Neither calculated nor measured, every value below is a machine-learned model's estimate of what the named method would find. Some random noise has been added.

If you need the incremental binding energy (separate cluster and interstitial minus the combined complex, all neutral) for a single manganese interstitial added to a monovacancy with one Si substituted in its first shell in diamond-cubic Ge, surrogate HSE06 hybrid DFT gives about 4.2 eV.
Going by surrogate r2SCAN meta-GGA, the solute segregation energy (energy with the dopant at its preferred interface site less that with it in the semiconductor) for the PtSi/SiGe(110) interface with a single hafnium interstitial (remark: an idealized interface) should be about -3.18 eV.
If surrogate r2SCAN meta-GGA is used for arsenic occupying one Si site sitting between the Mg film and the Si(100) surface (remark: an idealized interface), the resulting minimum segregation energy (interface minus semiconductor interior, at the most favourable site) is -0.4 eV.
The entry for interstitial tungsten at the NiSb/Si(100) interface (remark: an idealized interface) records the surrogate r2SCAN meta-GGA interfacial dopant segregation energy as -2.9 eV.
For an extra cobalt atom between lattice sites sitting between the Sb film and the SiGe(100) surface (remark: an idealized interface), the segregation energy per dopant atom at the surrogate r2SCAN meta-GGA level of theory is -1.2 eV.
